# Predictions of a model fitted to DFT

an ML model of a dielectric-dependent hybrid with spin–orbit coupling run on β-Al₁.₂₅In₀.₅Ga₀.₂₅O₃/β-Al₁.₂₅Ga₀.₇₅O₃ interface, (010) orientation, at the in-plane lattice constant of β-Al₀.₅Ga₁.₅O₃ (remark: this method failed a lab check) finished: hole barrier from the first layer into the second = 0.0 eV
ML-r2SCAN run on V3Nb on amorphous Al2O3 (remark: a learned potential made the glass; this method failed a lab check) finished: effective work function = 3.8 eV
ML-r2SCAN run on AuIrRh₂(001) (C2/m) finished: work function = 5.0 eV
ML-HSE06 run on Br₆Cu₂Np(100) (P2₁/c), from the bulk band edges finished: ionization potential = 7.0 eV
an ML model of the study of a defect (r2SCAN, against HSE06's band edges) run on GeP₃RbSi (Cm), Hᵢ center (remark: further charges may be stable) finished: defect's formation energy in mid-gap, under the growth that favours it = 1.0 eV
ML-r2SCAN run on NiSi on H-terminated diamond(110) finished: interface energy = 1.0 J/m²
ML-r2SCAN run on NiSi₆₄ (P-43m) (remark: without LO-TO splitting) finished: highest zone-center phonon = 511 cm-1
ML-r2SCAN+rVV10 run on Br₂₄Cs₈HgSn₇(1-11) (P-1) finished: surface energy = 0.2 J/m2
ML-r2SCAN+rVV10 with HSE06 band edges run on LuNbO₄(010) on top of Ge(110), coincidence cell 2 finished: valence offset (film less substrate) = -4.4 eV
ML-r2SCAN run on YTe on an InGaAs₂(001) substrate finished: interface energy = -0.4 J/m²
ML-r2SCAN+rVV10 run on CsScZnSiSe4 (P21) finished: electron effective mass = 1.3 m_e
ML-r2SCAN run on MgN₃NbSr(11-1) (C2/c) finished: surface energy = 1.2 J/m2
ML-r2SCAN run on CaCd₄F₁₀ (P2/m) finished: formation energy = -2.8 eV/atom
ML-r2SCAN run on Mn₃Si₃Ta₂(310) (I4cm) finished: surface energy = 2.2 J/m2
ML-r2SCAN+D3 run on a-Ge₃₆Si₁₉Se₃₀Te₁₅ (remark: a learned potential made the glass) finished: estimated gap without tail states = 1.3 eV
ML-r2SCAN run on Ba₄InO₁₂Ta₂Tl (R-3) finished: estimated band gap = 3.4 eV
ML-r2SCAN+rVV10 run on NiPaRbTe₃ (P2₁/m), pair of Ni_Pa and Pa_Ni antisite defects, charge: 0 finished: energy to exchange two nearby atoms = 2.7 eV
ML-HSE06 run on K2PtI6 (Fm-3m), (110) surface, from the bulk band edges finished: ionization potential = 6.4 eV
ML-PBEsol run on Co₃Ni₅S₆Te₈ (P4mm) finished: bulk modulus = 74 GPa
ML-HSE06 with spin–orbit coupling run on GaAs0.5625P0.4375/In0.3125Ga0.6875As on AlP(001) (remark: this method failed a lab check) finished: electron barrier from the first layer into the second = -0.5 eV
ML-r2SCAN with HSE06's shift run on a-Ge₂₈Se₆₁Sb₁₁ (remark: a learned potential made the glass; this method failed a lab check) finished: estimated Tauc gap = 1.5 eV
ML-r2SCAN and r2SCAN+rVV10 run on Ag₇As₅K₆Li₂ (R-3m) finished: electronic permittivity = 7.8
ML-r2SCAN+D3 run on amorphous Se13As12Al11Te64 (remark: a learned potential made the glass) finished: formation energy = 0.0 eV/atom
ML-r2SCAN run on LiO₄PZn (Imma) finished: mean lattice thermal conductivity with one isotope of each element at 300 K by the Boltzmann equation in r2SCAN = 6 W/(m K)
an ML model of the study of a defect (r2SCAN, against HSE06's band edges, with one trapped carrier's self-interaction removed) run on ZnGeO3 (R3c), interstitial H (remark: further charges may be stable) finished: defect's formation energy in mid-gap, under the growth that favours it = 0.2 eV
ML-r2SCAN run on LuMg₆NaS₈ (R3m) finished: mean lattice thermal conductivity with one isotope of each element at 300 K by the Boltzmann equation in r2SCAN = 10 W/(m K)
ML-r2SCAN+rVV10 run on Pb(001) bonded to Mo-ended Mo₂B(001) (CuAl2 structure) (remark: this method failed a lab check) finished: work of separation = 2.5 J/m²
ML-r2SCAN+U run on AlBGa₂O₆ (Pc) finished: bulk modulus = 224 GPa
ML-r2SCAN+rVV10 run on amorphous 35.1Al₂O₃-36.5SiO₂-28.4HfO₂ (mol%) (remark: a learned potential made the glass) finished: formation energy = -3.2 eV/atom
ML-r2SCAN with HSE06 band edges run on Co₂Si on a Si(111) substrate, with segregated H (remark: this method failed a lab check) finished: electron barrier = 0.5 eV
ML-r2SCAN run on Mn (I-43m), isolated Ti solute atom finished: heat of solution from its element = -0.5 eV
ML-HSE06 run on FeTiF6 (P42cm), (102) surface, from the bulk band edges finished: ionization potential = 6.8 eV